Al0.84Zn0.09Sr0.07O1.42 glass
functional: ML-r2SCAN+rVV10
remark: a learned potential made the glass
E: 136 GPa

orthorhombic PaThBiO6 (010) surface (Imm2)
functional: ML-r2SCAN
surface energy per unit area: 0.83 J/m²

Zn2(CH2O2N)(BO3) (Ama2), (010) surface
functional: ML-r2SCAN+rVV10
VBM depth below vacuum: 6.65 eV

crystalline Ta3W gate electrode on a-Al2O3, interfacial oxygen 4.5 nm⁻²
functional: ML-r2SCAN
remark: a learned potential made the glass; this method failed a lab check
effective gate work function φm,eff: 4.14 eV

orthorhombic PbSc2SrS5 (I2_12_12_1)
functional: ML-HSE06
predicted energy band gap: 2.39 eV

Al(100) [Fm-3m]/TeO2(110) [P4_12_12]
functional: ML-r2SCAN+rVV10
remark: this method failed a lab check
interface separation energy: 2.16 J/m²

orthorhombic CuZnTe2 (210) surface (Pna2_1)
functional: ML-r2SCAN+rVV10
surface energy per unit area: 0.46 J/m²

cubic SnNiLaLi (F-43m), H_{i} defect
functional: an ML model of the study of a defect (r2SCAN, against HSE06's band edges)
remark: further charges may be stable
defect formation energy at mid-gap under the most favorable growth conditions: 0.88 eV